ML-r²SCAN predicts that Zr₂MnAl (P4/mmm) has an absorption of a small sphere in water (400 to 700 nm) of 13.5 μm²/μm³.

ML-r²SCAN predicts that La₆Ga₅Fe (Immm) has an absorption of a small sphere in water (400 to 700 nm) of 15.4 μm²/μm³.

ML-r²SCAN predicts that Y2Rh3CuAu4 (P-4m2) has an absorption of a small sphere in water (400 to 700 nm) of 15.9 μm²/μm³.

ML-r²SCAN predicts that Mn₄GaC₂P (P6̄m2) has an absorption of a small sphere in water (400 to 700 nm) of 11.2 μm²/μm³.

ML-r²SCAN predicts that CePtGa3 (I4mm) has an absorption of a small sphere in water (400 to 700 nm) of 17.6 μm²/μm³.

ML-r²SCAN predicts that Sc₂NbSb (P2₁/m) has an absorption of a small sphere in water (400 to 700 nm) of 14.2 μm²/μm³.

ML-r²SCAN predicts that Hf₃Pd₄Ir₃ (Pnma) has an absorption of a small sphere in water (400 to 700 nm) of 9.8 μm²/μm³.

ML-r²SCAN predicts that Sc2LaAu (P4/mmm) has an absorption of a small sphere in water (400 to 700 nm) of 20.8 μm²/μm³.

ML-r²SCAN predicts that Sc₃ZrSn₂P₂ (Pm) has an absorption of a small sphere in water (400 to 700 nm) of 14.4 μm²/μm³.

ML-r²SCAN gives ScMnIrSi₂ (I4̄m2) an absorption of a small sphere in water (400 to 700 nm) of 15.0 μm²/μm³.

ML-r²SCAN predicts that Ca₃Ni₃Ga₈ (Immm) has an absorption of a small sphere in water (400 to 700 nm) of 15.1 μm²/μm³.

ML-r²SCAN predicts that LiLa₃CeSc₄Se₁₀ (Cmcm) has an absorption of a small sphere in water (400 to 700 nm) of 7.47 μm²/μm³.

ML-r²SCAN gives Ba₆Pd₂N (Fm3̄m) an absorption of a small sphere in water (400 to 700 nm) of 24.5 μm²/μm³.

ML-r²SCAN gives Nb₂CAu (Cm) an absorption of a small sphere in water (400 to 700 nm) of 13.0 μm²/μm³.

ML-r²SCAN predicts that Ba2Sr6IrPt (Fm-3m) has an absorption of a small sphere in water (400 to 700 nm) of 33.9 μm²/μm³.

ML-r²SCAN predicts that La7MgCo6Si2Ag4 (R3m) has an absorption of a small sphere in water (400 to 700 nm) of 17.5 μm²/μm³.

ML-r²SCAN gives SrMgInGe₂ (Fmm2) an absorption of a small sphere in water (400 to 700 nm) of 11.0 μm²/μm³.

ML-r²SCAN gives MgTiPdIn (F-43m) an absorption of a small sphere in water (400 to 700 nm) of 15.1 μm²/μm³.

ML-r2SCAN+rVV10 predicts that Rb₆In₃SnTe₆ (P6₃/m) has an absorption of a small sphere in water (400 to 700 nm) of 5.53 μm²/μm³.

ML-r²SCAN gives Ga₃Cu₃Te₄Rh₆Se₈ (Fmm2) an absorption of a small sphere in water (400 to 700 nm) of 13.9 μm²/μm³.

ML-r2SCAN+rVV10 predicts that Sc₂SiCuSb₂ (P6̄m2) has an absorption of a small sphere in water (400 to 700 nm) of 13.0 μm²/μm³.

ML-r²SCAN gives MgPdSn2 (P21/m) an absorption of a small sphere in water (400 to 700 nm) of 13.1 μm²/μm³.

ML-r²SCAN gives ZrIr6In (P4/mmm) an absorption of a small sphere in water (400 to 700 nm) of 10.5 μm²/μm³.

ML-r²SCAN predicts that Ba₃CuGa₆Si₄ (Imm2) has an absorption of a small sphere in water (400 to 700 nm) of 12.1 μm²/μm³.